These calculated values have been blurred a little, so none is exact.

For the valence-band offset (WSe2 minus CaFI) for a CaFI/WSe2 heterobilayer (remark: this method failed a lab check: barrier for holes), the approximate r²SCAN+rVV10 with HSE06 band edges value is about 1.1 eV.
Approximate r²SCAN+rVV10 with HSE06 band edges puts the valence-band offset (WTe2 minus CdPSe3) for CdPSe3 on WTe2 (remark: this method failed a lab check: barrier for holes) at about 1.66 eV.
For a Mg(OH)2/ZrSSe heterobilayer (remark: unreliable, as it has next to no gap; this method failed a lab check: barrier for holes), approximate r²SCAN+rVV10 with HSE06 band edges gives the valence-band offset (ZrSSe minus Mg(OH)2) as -0.21 eV.
For the valence-band offset (WS2 minus TeO2) for TeO2 on WS2 (remark: this method failed a lab check: barrier for holes), the approximate r²SCAN+rVV10 with HSE06 band edges value is 0.7 eV.
The value we adopt for the approximate r²SCAN+rVV10 with HSE06 band edges valence-band offset (MoTe2 minus Mo0.25W0.75S2) of a Mo0.25W0.75S2/MoTe2 heterobilayer (remark: this method failed a lab check: barrier for holes) is about 0.66 eV.
Entry for an AlOCl/ZrS3 heterobilayer (remark: this method failed a lab check: barrier for holes): approximate r²SCAN+rVV10 with HSE06 band edges valence-band offset (ZrS3 minus AlOCl) = about 1.84 eV.
Evaluating the valence-band offset (Bi2Te2Se minus ZrNI) for a ZrNI/Bi2Te2Se heterobilayer (remark: this method failed a lab check: barrier for holes) with approximate r²SCAN+rVV10 with HSE06 band edges gives 0.0 eV.
For Sb2Te3 on GeI2 (remark: this method failed a lab check: barrier for holes), the approximate r²SCAN+rVV10 with HSE06 band edges valence-band offset (GeI2 minus Sb2Te3) is about -1.33 eV.
Density functional theory with approximate r²SCAN+rVV10 with HSE06 band edges puts the valence-band offset (TiNBr minus SnS2) for SnS2 on TiNBr (remark: this method failed a lab check: barrier for holes) at 0.42 eV.
For reference, the approximate r²SCAN+rVV10 with HSE06 band edges valence-band offset (YOI minus CdBr2) for CdBr2 on YOI (remark: this method failed a lab check: barrier for holes) is 1.2 eV.
Approximate r²SCAN+rVV10 with HSE06 band edges valence-band offset (In2Se3-oct minus BiOCl) for a BiOCl/In2Se3-oct heterobilayer (remark: this method failed a lab check: barrier for holes): about 1.27 eV.
Within the approximate r²SCAN+rVV10 with HSE06 band edges approximation, the valence-band offset (SnSe2 minus WS2) for a WS2/SnSe2 heterobilayer (remark: this method failed a lab check: barrier for holes) takes the value -0.8 eV.
Using approximate r²SCAN+rVV10 with HSE06 band edges, we find that the valence-band offset (GaS minus ZrSe3) for a ZrSe3/GaS heterobilayer (remark: this method failed a lab check: barrier for holes) is about -1.25 eV.
In the approximate r²SCAN+rVV10 with HSE06 band edges description of WSSe on PtTeS (remark: unreliable, as it has next to no gap; this method failed a lab check: barrier for holes), the valence-band offset (PtTeS minus WSSe) is about -1.23 eV.
The short answer is that the approximate r²SCAN+rVV10 with HSE06 band edges valence-band offset (WSe2 minus WS2) for WS2 on WSe2 (remark: this method failed a lab check: barrier for holes) is 0.69 eV.
Method: approximate r²SCAN+rVV10 with HSE06 band edges; property: valence-band offset (MoSe2 minus WTeSe); structure: a WTeSe/MoSe2 heterobilayer (remark: this method failed a lab check: barrier for holes); value: -0.12 eV.
Our approximate r²SCAN+rVV10 with HSE06 band edges estimate of the valence-band offset (Sb2Te2Se minus GaS) for a GaS/Sb2Te2Se heterobilayer (remark: this method failed a lab check: barrier for holes) is 1.46 eV.
